Values estimated by a neural network for materials that may not exist:

When Tc<sub>6</sub>IrPt in No. 123 is calculated with ML-r²SCAN, the ħω_p is 6.53 eV.

When Zr<sub>4</sub>PdAl in No. 216 is calculated with ML-r²SCAN, the ħω_p is 1.83 eV.

We ran ML-r²SCAN on Hf<sub>6</sub>Ta<sub>9</sub>Al<sub>4</sub>Si<sub>2</sub>Ge in No. 174 and found that its ħω_p is 2.59 eV.

We ran ML-r²SCAN on Ag<sub>4</sub>ZrAl<sub>5</sub> in No. 12 and found that its ħω_p is 4.36 eV.

When Er<sub>5</sub>Si<sub>2</sub>Sb<sub>2</sub> in No. 64 is calculated with ML-r²SCAN, the ħω_p is 2.01 eV.

We ran ML-r²SCAN on Li<sub>2</sub>RhSi in No. 216 and found that its ħω_p is 6.90 eV.

When Ga<sub>3</sub>CuAgPd<sub>2</sub> in No. 166 is calculated with ML-r²SCAN, from the Fermi surface, the mean free-carrier plasma frequency ω<sub>pl</sub> is 6.60 eV.

We ran ML-r²SCAN on Nb<sub>3</sub>Fe<sub>8</sub>In in No. 156 and found that its ħω_p is 2.05 eV.